Estimated by a model fitted to DFT

ML-r2SCAN+rVV10 gives the TaMoN(001)/NbRu(111) interface a work of separation of 2.79 J/m². ML-r2SCAN+rVV10 predicts that Fd-3m LaPt2(111) on Fd-3m Si(110) (remark: this method failed a lab check: work of separation) has a work of separation of 2.99 J/m². ML-r2SCAN+rVV10 predicts that Rh(001) on MgAl2O4(001) (spinel structure) (remark: this method failed a lab check: a work of adhesion's change between two substrates) has a work of separation of 1.21 J/m². ML-r2SCAN+rVV10 gives the PrPt2(100)/BaWO4(001) interface (remark: this method failed a lab check: work of separation) a work of separation of 1.3 J/m².